ML estimates for real and hypothetical materials (not simulated directly):

[ML-r2SCAN+rVV10 with HSE06 band edges] I4/mcm Hf2Si(101) on Pnnm RuAs2(101), fit 2 (remark: this method failed a lab check): n-type barrier height = 0.5 eV
[ML-DD-RSH-CAM] CaTe in P3221, F on Te's site (remark: further charges may be stable): (+/0) thermodynamic transition level above the valence band edge = 2.4 eV
[ML-r²SCAN] Cs3Cd2SnF9 (cesium cadmium tin fluoride) in P-3m1, (0001) slab: E_surf = 0.2 J m-2
[ML-r²SCAN] amorphous 42.9In2O3–19.6Ga2O3–16.1Al2O3–21.4SnO2 (mol%) (remark: a learned potential made the glass): ε(0) = 14
[ML-HSE06] (230)-oriented Ga2TeF4 surface in Pc, from the bulk band edges: ionization potential = 6.9 eV
[ML-r²SCAN] RhIr intermetallic in I4_1/amd, (001) slab: workfunction = 5.1 eV
[ML-r2SCAN with HSE06 band edges] YCu2 on F-terminated diamond(110) (remark: this method failed a lab check): n-type barrier height = 0.6 eV
[ML-r2SCAN+rVV10 with HSE06 band edges] hexagonal La(0001) contact on InGaP2(001) [zincblende (100)], lattice match 4 (remark: this method failed a lab check): n-type barrier height = 0.7 eV
[ML-r2SCAN+rVV10] amorphous 49.4SiO2–20.5La2O3–30.1TiO2 (mol%) (remark: a learned potential made the glass): ΔE_f = -3.4 eV/atom
[ML-r2SCAN+rVV10] (11-1)-oriented K21Ag3B8Sb16 surface in C2/c, from the bulk band edges: ionization potential = 3.2 eV
[ML-r2SCAN+rVV10 with HSE06 band edges] LaSn3(110) contact on BaWO4(001) (remark: this method failed a lab check): n-type barrier height = 1.0 eV
[ML-HSE06 with spin–orbit coupling] interface of HgCdS (Hg content 31.25%) with InAsSb (Sb content 25%), pseudomorphic on GaSb(001) (remark: this method failed a lab check): E_c(second layer) - E_c(first layer) = 0.0 eV
[ML-r²SCAN] NaPd2Sn intermetallic in Fm-3m, (110) slab: *OOH adsorption energy ΔE from r2SCAN = 3.1 eV
[ML-r²SCAN] RhNbO4 (rhodium niobium oxide) in P-42_1m: estimated E_gap = 1.0 eV
[ML-HSE06] ZrHg7Sb16 (zirconium mercury antimonide) in C2: estimated E_gap = 0.0 eV
[ML-r²SCAN] Na2ZnSi2O6 in C2/c, Si and Na on each other's sites, charge: 0: ΔE for site exchange of a nearby atom pair = 4.3 eV
[ML-r2SCAN+rVV10 with HSE06 band edges] monolayer WSSe (Se side down) on Ni(100) (remark: this method failed a lab check): n-type barrier height = 1.0 eV
[ML-HSE06] Mg4MnTe4S in Cm: formation energy = -1.1 eV/atom
[ML-r²SCAN] Ni3Mo2Rh10 in Cm, Ni and Rh on each other's sites, charge: 0: ΔE for site exchange of a nearby atom pair = -0.3 eV
[ML-r²SCAN] HfC on CdS(0001): interfacial energy σ = -0.4 J m-2
[ML-r2SCAN+rVV10] V3MoW2S5O8 in Cm: formation energy = -1.8 eV/atom
[ML-r²SCAN] Ag2CoO4 in Fd-3m: estimated E_gap = 0.0 eV
[ML-r²SCAN] Nb2RhC2 in C2/m: electrical resistivity at 300 K = 38 micro-ohm cm
[ML-r2SCAN+rVV10] amorphous 57.7SnO2–19.9In2O3–8.3La2O3–14.1SiO2 (mol%) (remark: a learned potential made the glass): ρ = 6.2 g cm⁻³